Machine-learning estimates, not calculations

[ML-predicted HSE06] 2H-WSe2 [P63/mmc], first-neighbour pair formed by the P_W substitutional defect and Ge substituting for W (remark: shallow levels aren't counted): -1/-2 transition level relative to the CBM (downward) = 0.56 eV
[surrogate HSE06] GeO2, N_O–V_O pair in charge state +3, α-quartz: migration barrier = 2.63 eV
[ML-predicted HSE06] alpha-Al2O3 [R-3c], extra, interstitial Cu atom next to an extra, interstitial H atom: binding energy of the pair in charge state -2 = 0.32 eV
[ML-HSE06] monoclinic HfO2 [P21/c], Li_Hf-Zr_Hf complex: binding energy of the -3 complex = 0.09 eV